Estimated by a model fitted to DFT

HfO2 (Pca21), nearest-neighbor pair of Ni at a Hf site and N replacing an O atom | estimated HSE06 (remark: shallow levels aren't counted) | transition level above valence band (+2/+1): 1.85 eV
3C-SiC, nearest-neighbor pair of a Cl atom at an interstitial site and Ta in place of one Si atom | estimated HSE06 (remark: shallow levels aren't counted) | energy of the +2/0 transition above the valence band top: 1.59 eV
θ-Al2O3, interstitial Mn atoms carrying total charge +4 | ML-estimated r2SCAN | activation energy for migration: 1.6 eV